Rough figures, taken from calculations and perturbed at random

## monoclinic HfO2 (P21/c), Sn-on-Hf substitution in the first coordination shell of substitutional Mg on the Hf site
approximate HSE06 results
remark: the host may rearrange around Mg_Hf–Sn_Hf(+2); the host may rearrange around Mg_Hf–Sn_Hf(+1); a lower state of Mg_Hf–Sn_Hf(+1) may be missing
location of ε(+2/+1) above the valence band edge: -0.24 eV